Machine-learning estimates for possibly hypothetical materials:

Sr4Hf4O11 (Pm) | ML-r²SCAN | effective mass of holes: 0.67 mₑ
Ca2MgP2 (Ia-3) | ML-r²SCAN | effective mass of holes: 1.77 mₑ
Sr2MnWO6 (P-1) | ML-r2SCAN+U | effective mass of holes: 5.1 mₑ
NaZnCoH6 (F-43m) | ML-r²SCAN | effective mass of holes: 5.7 mₑ